Machine-learning estimates for possibly hypothetical materials.

ML-DFT (r2SCAN) gives amorphous Ta2O5-doped SiO2 (22.7 mol% Ta2O5) (remark: a learned potential made the glass) an E_form of -2.93 eV atom⁻¹.

ML-DFT (r2SCAN) predicts that amorphous Si0.94Ta0.06OxNy (N/(N+O) = 0.28) (remark: a learned potential made the glass) has an E_form of -2.28 eV atom⁻¹.

ML-DFT (r2SCAN) predicts that amorphous Si57Ta43 oxide (remark: a learned potential made the glass) has an E_form of -2.92 eV atom⁻¹.

ML-r2SCAN+D3 predicts that amorphous Ga24Sb32Se44 (remark: a learned potential made the glass) has an E_form of -0.32 eV atom⁻¹.